Ta₃Be₂Co₄Si₂Ni₃ (No. 38) was studied in ML-r²SCAN, from the Fermi surface, where its ⟨ω_p⟩ equals 2.08 eV. Within ML-HSE06, Zn₂SiB₂S₅ (No. 1) is found to have a predicted electronic band gap of 2.10 eV. Within ML-r²SCAN+rVV10, Pd₅As₃ (No. 152) is found to have a predicted electronic band gap of 0.00 eV. B migration by the interstitial mechanism in MoB2 (P6/mmm) (path: the easiest) was studied in ML-r²SCAN on a learned potential's paths, where its E_m equals 0.94 eV. Within ML-r²SCAN, an amorphous SiO₂/HfO₂ gate stack with 75% La–25% Ta oxide dipole layer (remark: a learned potential made the glass; this method failed a lab check; the HfO2 is largely crystalline) is found to have a ΔV_th of -0.501 V. Within ML-PBEsol, the (112) Zn₃ScSi surface (No. 107) is found to have a work function Φ of 4.38 eV. Within ML-r²SCAN, Sr2AgAu3Sn4 (P-4m2) is found to have a predicted electronic band gap of 0.00 eV. Within ML-HSE06 with spin–orbit coupling, the InGaAs (In content 68.75%)–CdS₀.₆₂₅Se₀.₁₈₇₅Te₀.₁₈₇₅ heterointerface, strained to InP (001) (remark: this method failed a lab check) is found to have a VBM of In₀.₆₈₇₅Ga₀.₃₁₂₅As relative to CdS₀.₆₂₅Se₀.₁₈₇₅Te₀.₁₈₇₅ of 0.71 eV. amorphous Sc87Mg13 oxide was studied in ML-r²SCAN+rVV10 (remark: a learned potential made the glass), where its material density equals 3.75 g cm⁻³. TcRb₂K₃H₁₂ (No. 189) (T = 300 K) was studied in ML-r²SCAN, where its phonon thermal conductivity of the isotopically pure crystal equals 1.32 W/(m·K). The Ga_Bi–Bi_Ga double antisite in BiGaO₅C (No. 12) (charge: 0) was studied in ML-r²SCAN+rVV10, where its formation energy of a close antisite pair equals 2.67 eV. Within ML-r²SCAN, a dilute La solute in Ge (I41/amd) is found to have a solution energy E_sol (elemental solute reference) of -0.18 eV. ordered MgTe₀.₄Se₀.₆ (No. 216) was studied in ML-HSE06, on the structure from LAK, where its electronic contribution to the relative permittivity at the HSE06 level equals 4.56. Bi₅Sr₃O₁₂ (No. 230) was studied in ML-r²SCAN, where its predicted electronic band gap equals 0.00 eV. Within ML-r²SCAN+rVV10, monolayer PtS2 on Bi(0001) is found to have a work of separation without relaxation of 0.33 J m⁻². Within ML-r²SCAN, the (0001) Bi₂PSe₂ surface (No. 194) is found to have a work function Φ of 5.18 eV. Within ML-r²SCAN+U, ordered Mg₀.₅Cd₀.₅O (No. 141) (remark: without LO-TO splitting) is found to have a highest-frequency Γ mode without LO–TO splitting of 467 cm⁻¹. a-Y₀.₆₇Al₀.₂₇Ti₀.₀₆O₁.₅₃ was studied in ML-r²SCAN+rVV10 (remark: a learned potential made the glass), where its material density equals 4.65 g cm⁻³. Within ML-r²SCAN, GaLiSeS (No. 24) is found to have a formation energy from the elements of -1.11 eV/atom. Within ML-r²SCAN+D4, the (0001) CrAuTe₄ surface (No. 164) is found to have a specific surface energy of 0.21 J m⁻². Within ML-r²SCAN, the (101̄2) W₄YB₅ surface (No. 194) is found to have a work function Φ of 4.13 eV. Within ML-r²SCAN, the (010) surface of YVZn2 (Cmcm) is found to have a work function Φ of 2.97 eV. Interstitial H in Cs3Y(PO4)2 (P21) (in the growth that favours it most) was studied in ML-r²SCAN with HSE06 band edges (remark: further charges may be stable), where its defect formation energy at mid-gap equals 1.10 eV. Within ML-HSE06 on a learned potential's paths, O vacancy migration in Ta₂Ca₄O₉ (No. 165) (ion charge: -2, path: the easiest) is found to have an E_m of 0.96 eV.